Approximate values from a learned model for known or invented materials

* Ba2PCl [R-3m]: ML-DFT-HSE06 electronic permittivity 4.88
* ZrNb2ON4 [Cmc21]: ML-DFT-r2SCAN electronic permittivity 9.5
* Cs2GeS3 [P61]: ML-DFT-r2SCAN electronic permittivity by r2SCAN 3.57
* rhombohedral NaNb(BO3)2 [R-3, no. 148]: ML-r2SCANh electronic permittivity 3.30
* Ba3AuO4 [Cmmm]: ML-r2SCAN and r2SCAN+rVV10 electronic permittivity 5.00
* cubic CeMg16Si7O32 [P-43m, no. 215]: ML-DFT-r2SCAN electronic permittivity 3.01
* Cs3(SH)S [P21/c]: ML-r2SCAN and r2SCAN+rVV10 electronic permittivity 3.15
* KRbTa2Ga2O9 [Pbca]: ML-DFT-HSE06 electronic permittivity 3.10